## (100) α-FeSi2 surface
ML-DFT (r2SCAN) results
electron work function: 4.7 eV

## (001) FeIn2Ni8P3Zr6 surface (space group P2_1/m, #11)
ML-DFT (r2SCAN) results
electron work function: 4.1 eV